{"compound": "Lu/Al2O3 stack, interfacial oxygen 7 nm⁻²", "method": "ML-DFT (r2SCAN)", "remark": "a learned potential made the glass; this method failed a lab check", "eWF [eV]": 3.18}
{"compound": "Nb3Pt/HfSiO4 stack", "method": "ML-DFT (r2SCAN)", "remark": "a learned potential made the glass; this method failed a lab check", "eWF [eV]": 4.15}